Output of a DFT surrogate for possibly hypothetical materials (not calculations):

Compound  Space group  Theory  Result
SrHBr2  C2/m, no. 12  ML-r²SCAN  r2SCAN band gap before spin-orbit correction 5.41 eV
P4H10Cl2N10Mg  C2/c, no. 15  ML-r2SCAN+rVV10 shifted to the HSE06 gap  long-wavelength index of refraction 1.71